melt-quenched amorphous La29.4Hf5.4Zr3.4O61.8 by ML-r2SCAN+rVV10 (remark: a learned potential made the glass) -> Young's modulus 89 GPa
melt-quenched amorphous Ge25.5Sc13.7O39.5N21.3 by ML-r2SCAN+rVV10 (remark: a learned potential made the glass) -> Young's modulus 111 GPa
a-CoFeNbB (atomic ratio Co:Fe:Nb:B = 69:7:5:19) by ML-DFT-r2SCAN (remark: a learned potential made the glass; the modulus is about 15% above a fully relaxed glass's) -> Young's modulus 180 GPa
amorphous Hf63B18P19 oxide by ML-r2SCAN+rVV10 (remark: a learned potential made the glass) -> Young's modulus 101 GPa